PbB12H12 (P31c); ML-r2SCAN; shear modulus: 7.4 GPa
BaLa2Ni (R3m); ML-r2SCAN; shear modulus: 7.4 GPa
GaAgLa$_{2}$ (Amm2); ML-r2SCAN; shear modulus: 15.2 GPa
Zr2Au3Al4 (Cmce); ML-r2SCAN; shear modulus: 60 GPa